Source of all values: a machine-learned model estimating the named method's output, not calculations or measurements. Some random noise has been added.

Going by surrogate r²SCAN+rVV10, the relaxed work of separation (impurity left on the energetically preferred surface) for β-YF3-type YF$_{3}$(010) covered first with carbon at a coverage of 1/3 ML and then with Mo(110) (remark: this method failed a lab check: a work of adhesion's change between two substrates) should be 0.7 J/m2.
Density functional theory with surrogate r²SCAN+rVV10 puts the relaxed separation work (lower of the values for leaving the impurity on the film or on the substrate) for the Ru(0001)/CrB-type TaB(111) interface after the addition of boron at a coverage of 0.60 ML (remark: this method has passed no lab check, and failed one on pairs that react) at 4.96 J/m2.
For Cr(110) bonded to fluorite-type CaF$_{2}$(111) with 3.0 hydrogen atoms per square nanometre in between (remark: this method failed a lab check: a work of adhesion's change between two substrates), surrogate r²SCAN+rVV10 gives the relaxed interfacial work of separation as 0.55 J/m2.
The short answer is that the surrogate r²SCAN+rVV10 work of separation (relaxed, with the impurity staying on whichever surface gives the lower energy) for Au(111) on X2 oxyorthosilicate-type Y$_{2}$SiO$_{5}$(-111) with 0.18 ML of nitrogen where the two meet (remark: this method failed a lab check: a work of adhesion's change between two substrates) is 0.7 J/m2.
The surrogate r²SCAN+rVV10 number for the work of separation after relaxation of CoAl(110) in contact with B-ended aluminium diboride-type ScB$_{2}$(0001) across an interface containing boron impurities at 3.5e14 cm⁻² (remark: this method has passed no lab check, and failed one on pairs that react) is 3.8 J/m2.
The table lists the surrogate DFT-r2SCAN relaxed separation work for Pt(111) deposited over an amount of nitrogen equivalent to 1/4 ML on TiSi-ended Mn5Si3-type Ti$_{5}$Si$_{3}$(0001) (remark: not checked against measurements) as about 3.9 J/m2.
With the surrogate DFT-r2SCAN functional, the work of separation (relaxed, with the impurity staying on whichever surface gives the lower energy) for the Cr(110)-on-rock salt-type VN(110) interface carrying 1.4e14 atoms/cm² of sulfur (remark: not checked against measurements) works out to about 3.4 J/m2.
